ML MoSe₂/Fe (110)
functional: ML-r2SCAN+rVV10 with HSE06 band edges
remark: this method failed a lab check
n-type barrier height: 0.79 eV

Ga₀.₄₃₇₅In₀.₅₆₂₅As/In₀.₈₇₅Ga₀.₁₂₅As₀.₈₇₅Sb₀.₁₂₅ heterojunction, strained to InP₀.₅₆₂₅Sb₀.₄₃₇₅ (110)
functional: ML-HSE06 + SOC
remark: this method failed a lab check
VBM of the first layer relative to the second layer: 0.00 eV

SeTe₃Th₂ (P2₁/m), at T = 300 K
functional: ML-r2SCAN+rVV10
lattice thermal conductivity without isotope scattering: 1.41 W/m-K

InNa₃S₃ (P-1)
functional: ML-r2SCAN+rVV10
E_form: -1.18 eV/atom